{"formula": "rhombohedral Sc3CuO(10-14)", "sg": "R-3c, rhombohedral", "xc": "ML-r2SCAN", "work function [eV]": 2.82}
{"formula": "hexagonal rubidium sulfide", "sg": "P-62m, hexagonal", "xc": "ML-r²SCAN+rVV10", "estimated band gap [eV]": 2.26}
{"formula": "orthorhombic Ca6Co(CN2)2N3", "sg": "P21212, orthorhombic", "xc": "ML-r2SCAN", "hole mass [m_e]": 6.2}
{"formula": "trigonal Li12LaY3P8", "sg": "P-3m1, trigonal", "xc": "ML-r²SCAN and r²SCAN+rVV10", "electronic permittivity": 9.2}
{"formula": "a-Si0.6Dy0.4O1.8/GaN", "xc": "ML-r²SCAN with hybrid band edges", "remark": "a learned potential made the glass; this method failed a lab check; 4f levels left out", "electron barrier [eV]": 3.05}
{"formula": "monoclinic Pd3PtAg2", "sg": "P21/m, monoclinic", "xc": "ML-r2SCAN", "shear modulus [GPa]": 48.3}
{"formula": "In2O3", "sg": "R-3c", "case": "interstitial Rh", "xc": "ML-HSE06", "remark": "further charges may be stable", "transition level above valence band (+1/0) [eV]": 2.62}
{"formula": "Li2ReBr5I", "sg": "I4mm", "xc": "ML-r²SCAN+rVV10", "mean electron effective mass [m_e]": 2.54}
{"formula": "CoSi2 (111)/single-layer GaTe contact", "xc": "ML-r²SCAN+rVV10 with HSE06 band edges", "remark": "this method failed a lab check", "electron barrier [eV]": 1.27}
{"formula": "amorphous Si12.4Zn10.5Ga8W5.5O63.6", "xc": "ML-r2SCAN", "remark": "a learned potential made the glass", "static dielectric constant": 7.9}
{"formula": "monoclinic Ca3YNb2SbO12", "sg": "P21/c, monoclinic", "xc": "ML-r2SCAN", "mean electron effective mass [m_e]": 1.42}
{"formula": "LaSc0.5Al0.5O3/Ba0.5Sr0.5Zr0.25Ti0.75O3 heterostructure, (001) orientation, at the in-plane lattice constant of SrTiO3", "xc": "an ML model of a dielectric-dependent hybrid+SOC", "remark": "this method failed a lab check", "electron barrier from the first layer into the second [eV]": -2.84}
{"formula": "LaScO3/SrSn0.5Zr0.5O3 heterostructure, (001) orientation, at the in-plane lattice constant of NdScO3", "xc": "an ML model of a dielectric-dependent hybrid+SOC", "remark": "this method failed a lab check", "electron barrier from the first layer into the second [eV]": -0.06}
{"formula": "orthorhombic CeAs2(112)", "sg": "Cmce, orthorhombic", "xc": "ML-r²SCAN+rVV10", "work function [eV]": 3.92}
{"formula": "triclinic Y3Ge2BiO10(010)", "sg": "P-1, triclinic", "xc": "ML-r²SCAN+rVV10", "ionization energy [eV]": 6.37}
{"formula": "amorphous Si61Nb39 oxide", "xc": "ML-r²SCAN with HSE06's shift", "remark": "a learned potential made the glass; this method failed a lab check", "estimated Tauc gap [eV]": 4.70}
{"formula": "Ge0.09375Si0.90625/Ge0.34375Si0.65625 heterostructure, (001) orientation, at the in-plane lattice constant of Si0.3125Ge0.6875", "xc": "ML-HSE06+SOC", "remark": "this method failed a lab check", "electron barrier from the first layer into the second [eV]": 0.22}
{"formula": "cubic In3As5O12", "sg": "I-43m, cubic", "xc": "ML-r2SCAN", "mean electron effective mass [m_e]": 1.01}
{"formula": "amorphous Zr53Ni38Y9 oxide", "xc": "ML-r²SCAN with HSE06's shift", "remark": "a learned potential made the glass; this method failed a lab check", "estimated Tauc gap [eV]": 4.69}
{"formula": "monoclinic Rb2IrH7", "sg": "C2/c, monoclinic", "xc": "ML-r2SCAN", "hole mass [m_e]": 12.6}
{"formula": "amorphous CoZrB (atomic ratio Co:Zr:B = 56:11:33)", "xc": "ML-r2SCAN", "remark": "a learned potential made the glass; the modulus is about 15% above a fully relaxed glass's", "Young's modulus [GPa]": 199}
{"formula": "amorphous La19Si12.4Hf5.1O63.5", "xc": "ML-r²SCAN+rVV10", "remark": "a learned potential made the glass", "density [g/cm³]": 5.60}
{"formula": "tetragonal Ag12Zn3Al(001)", "sg": "P4/mmm, tetragonal", "xc": "ML-r2SCAN", "work function [eV]": 4.25}
{"formula": "SrMg2P2", "sg": "R3m", "xc": "ML-r2SCAN", "shear modulus [GPa]": 42.8}
{"formula": "Rh/a-ZrO2 interface", "xc": "ML-r2SCAN", "remark": "a learned potential made the glass", "unrelaxed work of separation [J/m²]": 1.76}
{"formula": "orthorhombic Ta7V8Rh(001)", "sg": "Pmma, orthorhombic", "xc": "ML-r2SCAN", "work function [eV]": 4.65}
{"formula": "cubic Mn3Fe4Co9", "sg": "Pm-3m, cubic", "xc": "ML-r2SCAN", "shear modulus [GPa]": 120}
{"formula": "amorphous S48Zn25Se27", "xc": "ML-r²SCAN with HSE06's shift", "remark": "a learned potential made the glass; this method failed a lab check", "estimated Tauc gap [eV]": 1.88}
{"formula": "Ca8Y", "sg": "I4/mmm", "case": "Y and Ca on each other's sites, charge: 0", "xc": "ML-r2SCAN", "energy to exchange two nearby atoms [eV]": -0.04}
{"formula": "Ni4CuGa3", "sg": "P4/mmm", "case": "(115) surface", "xc": "ML-r2SCAN", "surface energy [J/m2]": 1.54}
{"formula": "Sc (0001)/single-layer MoSi2N4 contact", "xc": "ML-r²SCAN+rVV10 with HSE06 band edges", "remark": "this method failed a lab check", "electron barrier [eV]": -0.17}
{"formula": "orthorhombic TmCd3", "sg": "Cmcm, orthorhombic", "xc": "ML-r2SCAN", "shear modulus [GPa]": 28.4}